{"compound": "amorphous 65.8SiO2·28.2La2O3·6Al2O3", "method": "an ML model of a learned potential", "volumetric mass density [g/cm^3]": 4.23}
{"compound": "amorphous 37.6Al2O3·22.4Ta2O5·40GeO2", "method": "an ML model of a learned potential", "volumetric mass density [g/cm^3]": 4.53}
{"compound": "amorphous 60SiO2·27MgO·13TiO2", "method": "an ML model of a learned potential", "volumetric mass density [g/cm^3]": 2.54}
{"compound": "amorphous Al52Si32Ta16 oxide", "method": "an ML model of a learned potential", "volumetric mass density [g/cm^3]": 3.49}
{"compound": "amorphous 72.6SiO2·27.4La2O3", "method": "an ML model of a learned potential", "volumetric mass density [g/cm^3]": 4.21}
{"compound": "amorphous Sr47Si28Y25 oxide", "method": "an ML model of a learned potential", "volumetric mass density [g/cm^3]": 4.17}
{"compound": "amorphous 80.2SiO2·7La2O3·12.8SrO", "method": "an ML model of a learned potential", "volumetric mass density [g/cm^3]": 3.06}
{"compound": "amorphous Al4Si16Te6S74", "method": "an ML model of a learned potential", "volumetric mass density [g/cm^3]": 2.11}